* a-Ge4Se85S11: ML-r2SCAN with HSE06's shift (remark: a learned potential made the glass; this method failed a lab check) predicted E_Tauc 1.55 eV
* amorphous Si50La34Mo16 oxide: ML-r2SCAN with HSE06's shift (remark: a learned potential made the glass; this method failed a lab check) predicted E_Tauc 4.36 eV
* amorphous Ti63Si37 oxynitride with 26% N: ML-r2SCAN with HSE06's shift (remark: a learned potential made the glass; this method failed a lab check) predicted E_Tauc 3.47 eV
* amorphous 26.9Y2O3–26.9Ta2O5–46.2HfO2 (mol%): ML-r2SCAN with HSE06's shift (remark: a learned potential made the glass; this method failed a lab check) predicted E_Tauc 5.00 eV
* amorphous Si85Mg15 oxynitride with 67% N: ML-r2SCAN with HSE06's shift (remark: a learned potential made the glass; this method failed a lab check) predicted E_Tauc 4.90 eV
* a-Sb25S48Ti27: ML-r2SCAN with HSE06's shift (remark: a learned potential made the glass; this method failed a lab check) predicted E_Tauc 1.55 eV
* amorphous 57SnO2–26.6In2O3–16.5SiO2 (mol%): ML-r2SCAN with HSE06's shift (remark: a learned potential made the glass; this method failed a lab check) predicted E_Tauc 2.46 eV
* amorphous 43.9La2O3–25.9BaO–24.5HfO2–5.8TiO2 (mol%): ML-r2SCAN with HSE06's shift (remark: a learned potential made the glass; this method failed a lab check) predicted E_Tauc 4.83 eV